Predictions of a model fitted to DFT for possibly hypothetical materials (not first-principles results):

We ran ML-r2SCAN+rVV10 on Rb2V3Si3Bi3O19 (space group P21) and found that its transverse sound speed is 2.43 km/s.
When CaGaAlO4 (space group Imma) is calculated with ML-r2SCAN meta-GGA, the transverse sound speed is 3.80 km/s.
We ran ML-r2SCAN meta-GGA on KBiTe2O8 (space group C2/c) and found that its transverse sound speed is 2.72 km/s.
When Y2Ti6Be3Sn2N7 (space group P3m1) is calculated with ML-r2SCAN meta-GGA, the transverse sound speed is 4.48 km/s.
We ran ML-r2SCAN meta-GGA on Sr2Ta2Mn2Se2O7 (space group P63mc) and found that its transverse sound speed is 2.17 km/s.
When Fe4GeP3 (space group Pm) is calculated with ML-r2SCAN meta-GGA, the transverse sound speed is 4.20 km/s.
We ran ML-r2SCAN meta-GGA on Ca5KO6 (space group C2/m) and found that its transverse sound speed is 4.13 km/s.
When Rb2CuTaS4 (space group Fddd) is calculated with ML-r2SCAN+rVV10, the transverse sound speed is 1.63 km/s.